Surrogate-model predictions

HfO2 (Pca21), one Sr atom in place of a host Hf atom adjacent to B on the Hf sublattice; estimated HSE06; binding energy (positive if they attract) (B_Hf(-3) + Sr_Hf(-2) → B_Hf–Sr_Hf(-5)): -0.34 eV
α-Al2O3, Cu_i defect and Mn substituting for Al side by side; estimated HSE06; binding energy (positive if they attract) (Mn_Al(+1) + Cu_i(+2) → Mn_Al–Cu_i(+3)): -0.43 eV
α-quartz SiO2 (P3221), extra H atom between lattice sites paired with the Al_Si substitutional defect at nearest-neighbour distance; ML-HSE06; stabilization energy of the pair in Al_Si(-1) + H_i(+1) → Al_Si–H_i(0): 1.68 eV
β-Ga2O3, Si at a site normally held by O adjacent to a single Ca atom replacing Ga; ML-predicted HSE06; binding energy of the pair in charge state 0: 0.82 eV
InGaZnO4 (P2/m), La_In substitutional defect and Ga on the In sublattice on neighbouring sites, an ordered alloy; estimated HSE06; binding energy when E_F lies at the conduction band's bottom: 0.11 eV
zinc-blende GaAs (F-43m), Li interstitial paired with substitutional Te on the As site at nearest-neighbour distance; ML-HSE06; association energy for Te_As(+1) + Li_i(+1) → Te_As–Li_i(+2): -0.34 eV
monoclinic ZrO2, lithium on the zirconium site next to titanium at a zirconium site; estimated HSE06; Fermi-level-dependent binding energy at mid-gap: 0.38 eV
zinc blende boron nitride, yttrium substitutional on boron complexed with a vanadium interstitial; estimated HSE06; Eb (positive = bound) for Y_B⁰ + vanadiumᵢ³⁺ ⇌ (Y_B-vanadiumᵢ)³⁺: 0.9 eV